# Machine-learning estimates for possibly hypothetical materials

With ML-r2SCAN with HSE06's shift, we obtain for amorphous W78Pb22 oxide (remark: a learned potential made the glass; this method failed a lab check) a predicted optical gap E_opt from Tauc extrapolation of 4.0 eV.
Calculations on interstitial N in Ga27P26N (space group P1) with ML-HSE (remark: further charges may be stable) yield a trap level Et − Ev (+1/0) of 0.5 eV.
With ML-r²SCAN, we obtain for Tl₄Zn₃V₃O₁₂Cl (space group Cm) an electronic contribution to the dielectric constant from r2SCAN of 4.1.
Calculations on In0.5Ga0.5As/In0.1875Al0.8125As0.625Sb0.375 on AlAs(110) with ML-HSE06 + spin-orbit coupling (remark: this method failed a lab check) yield a VBO (In₀.₅Ga₀.₅As relative to In₀.₁₈₇₅Al₀.₈₁₂₅As₀.₆₂₅Sb₀.₃₇₅) of -0.1 eV.
Calculations on Hg solute in Co at 550 K with ML-r²SCAN yield a grain boundary segregation free energy of -0.7 eV.
Calculations on dilute-limit Ba incorporation in bismuth (space group R3̄m) with ML-r2SCAN+rVV10 yield a ΔH_sol (elemental solute reference) of -1.3 eV.
Calculations on a (111)-oriented surface of scandium iridium antimonide ScIrSb (space group F4̄3m) with ML-r²SCAN yield a vacuum work function of 4.0 eV.
With an ML model of a learned potential, we obtain for amorphous Si₀.₄₁Ti₀.₃₉Al₀.₂O₁.₀₃₁N₀.₅₈ a density (d) of 3.3 g cm⁻³.
Calculations on a (010)-oriented Ta₁₄Si₉C₂ surface (space group Cmmm) with ML-r²SCAN yield a *CO adsorption energy ΔE from r2SCAN of -2.1 eV.
Calculations on Rb₆H₄Se (space group Cmcm) with ML-r2SCAN+rVV10 yield an effective mass of electrons of 0.8 m₀.
Calculations on the silver copper tantalum telluride AgCu₂TaTe₄ (space group P4̄2m) with ML-HSE06 with spin-orbit coupling yield a predicted energy band gap of 1.6 eV.
Calculations on the nickel platinum germanide Ni₆Pt₅Ge₆ (space group I4/mmm) with ML-r²SCAN yield a shear modulus of 46 GPa.